* monoclinic PdGeO₄ (space group C2/m), arsenic-for-germanium substitution: ML-r2SCAN+rVV10 with HSE06 band edges (remark: further charges may be stable) ε(0/+) − E_v 2.22 eV
* monoclinic SbVSe₄ (space group C2/m): ML-r2SCAN+rVV10 intraband plasma frequency 1.32 eV
* triclinic C₁₁H₈AgN₃O₃S (space group P1̄): ML-r2SCAN+rVV10 hole effective mass m_p* 7.8 m0
* monoclinic Ca₁₁Fe₁₄O₃₂ (space group C2), vacant iron site: ML-r2SCAN with HSE06 band edges (remark: further charges may be stable) ε(-/0) − E_v 1.11 eV